ML-r²SCAN and r²SCAN+rVV10 predicts that tetragonal Na3AlIn2Sn3Se12 (#82) has an εs of 9.7.

ML-hybrid DFT (HSE06) gives SrAcFeTaO6 (I4/mmm) an εs of 34.7.

ML-r²SCAN+U and HSE06 gives orthorhombic SrCaCoF7 (#62) an εs of 8.7.

ML-r²SCAN and r²SCAN+rVV10 gives orthorhombic KBaTaS4 (#62) an εs of 9.6.